ML-HSEsol predicts that monoclinic Cd$_{2}$Zn$_{2}$TeSe$_{3}$ (C2) has a predicted band gap of 1.7 eV.
ML-r²SCAN predicts that orthorhombic ZrNbSi$_{2}$ (Amm2) has a predicted band gap of 0.0 eV.